Estimated by a model fitted to DFT

[ML-HSE06] wurtzite ZnO, Ge on Zn's site next to interstitial Li: neutral binding energy = 0.09 eV
[estimated HSE06] hafnon (HfSiO4), nearest-neighbor pair of a sodium atom at an interstitial site and a potassium atom occupying a silicon site (remark: shallow levels aren't counted): thermodynamic charge transition level (-2/-4) from the valence band = 7.08 eV
[surrogate HSE06] wurtzite AlN, 1NN complex of Br on the N sublattice with the Ca_Al substitutional defect (remark: shallow levels aren't counted): transition level above valence band (+1/-1) = 4.84 eV
[ML-predicted HSE06] bulk 2H-WS2, Si substituting for S beside a C atom occupying a S site: energy lowering upon pairing, C_S(-1) + Si_S(-1) → C_S–Si_S(-2) = 0.43 eV
[estimated HSE06] monoclinic HfO2, O on Hf's site next to interstitial Li (remark: shallow levels aren't counted): transition level above valence band (-3/-5) = 5.61 eV
[ML-estimated HSE06] cubic In2O3, nearest-neighbor pair of a S_O substitution and Cd in place of one In atom (remark: shallow levels aren't counted): +5/+3 level, VBM-referenced = 1.11 eV
[ML-HSE06] zircon, ZrSiO4, complex of O substituting for Si and one Ca atom in place of a host Zr atom at nearest-neighbour separation (remark: shallow levels aren't counted): CBM-referenced depth of ε(-1/-2) = 3.73 eV
[estimated r2SCAN] Si3N4, I on N moving with a neighbouring V_N [+3], β-phase: kinetic barrier to long-range diffusion = 4.85 eV